crystal	method	remark	estimated Tauc band gap [eV]
tellurium aluminum silicon oxynitride glass (Te₀.₅₁Al₀.₂₆Si₀.₂₃O₁.₄₅₄N₀.₂₇₇)	ML-r2SCAN with HSE06's shift	a learned potential made the glass; this method failed a lab check	3.54
Ba₀.₆Zr₀.₄O₁.₄ glass	ML-r2SCAN with HSE06's shift	a learned potential made the glass; this method failed a lab check	4.84
Te₀.₃₃S₀.₃₁Sb₀.₂₈Ge₀.₀₈ glass	ML-r2SCAN with HSE06's shift	a learned potential made the glass; this method failed a lab check	0.96
P₀.₆Mg₀.₂₇Hf₀.₁₃O₂.₀₃ glass	ML-r2SCAN with HSE06's shift	a learned potential made the glass; this method failed a lab check	6.80
Al₀.₇₆Si₀.₁Y₀.₀₇Ge₀.₀₇Ox glass	ML-r2SCAN with HSE06's shift	a learned potential made the glass; this method failed a lab check	5.41
silicon lanthanum oxynitride glass (Si₀.₅₂La₀.₄₈O₁.₅₀₉N₀.₁₆₈)	ML-r2SCAN with HSE06's shift	a learned potential made the glass; this method failed a lab check	5.21
Se₀.₅₉P₀.₂₄As₀.₁₇ glass	ML-r2SCAN with HSE06's shift	a learned potential made the glass; this method failed a lab check	1.67
silicon yttrium oxynitride glass (Si₀.₈₁Y₀.₁₉O₀.₉₅₃N₀.₆₃₅)	ML-r2SCAN with HSE06's shift	a learned potential made the glass; this method failed a lab check	4.91